Learned estimates of DFT results for materials that may not exist.

amorphous 76TiO2-19.8TeO2-4.2Ta2O5 (mol%) | ML-r2SCAN with HSE06's shift (remark: a learned potential made the glass; this method failed a lab check) | estimated Tauc gap: 3.81 eV
amorphous 58.7PbO-25Ta2O5-16.2TiO2 (mol%) | ML-r2SCAN with HSE06's shift (remark: a learned potential made the glass; this method failed a lab check) | estimated Tauc gap: 3.83 eV
amorphous As45Ge12Te43 | ML-r2SCAN with HSE06's shift (remark: a learned potential made the glass; this method failed a lab check) | estimated Tauc gap: 0.71 eV
amorphous 52La2O3-48Ta2O5 (mol%) | ML-r2SCAN with HSE06's shift (remark: a learned potential made the glass; this method failed a lab check) | estimated Tauc gap: 5.10 eV
amorphous Hf29Si17Ag11Te43 | ML-r2SCAN with HSE06's shift (remark: a learned potential made the glass; this method failed a lab check) | estimated Tauc gap: 1.40 eV
amorphous Si0.68Al0.32O1.293N0.365 | ML-r2SCAN with HSE06's shift (remark: a learned potential made the glass; this method failed a lab check) | estimated Tauc gap: 5.77 eV
amorphous Nb54Bi46 oxide | ML-r2SCAN with HSE06's shift (remark: a learned potential made the glass; this method failed a lab check) | estimated Tauc gap: 3.78 eV
amorphous Sb20Ge7Te73 | ML-r2SCAN with HSE06's shift (remark: a learned potential made the glass; this method failed a lab check) | estimated Tauc gap: 0.53 eV
amorphous Fe68Ge14Zr9Al9 oxide | ML-r2SCAN with HSE06's shift (remark: a learned potential made the glass; this method failed a lab check) | estimated Tauc gap: 4.06 eV
amorphous Ge16Se44Te40 | ML-r2SCAN with HSE06's shift (remark: a learned potential made the glass; this method failed a lab check) | estimated Tauc gap: 0.98 eV
amorphous Mg16As7Se77 | ML-r2SCAN with HSE06's shift (remark: a learned potential made the glass; this method failed a lab check) | estimated Tauc gap: 1.65 eV
amorphous Ge37As21Sb8Ta34 | ML-r2SCAN with HSE06's shift (remark: a learned potential made the glass; this method failed a lab check) | estimated Tauc gap: 1.79 eV